crystal	space group	theory	estimated band gap [eV]
Zr6Cr2Se9S3	P1	ML-HSE06	0.00
Sc₈Fe₆Au₄O₂₇	R3m	ML-HSE06	2.44
K3Ti8O8N4	P-3m1	ML-HSE06	0.00
AgCuHgGeSe₄	I4̄	ML-HSE06+D3	0.49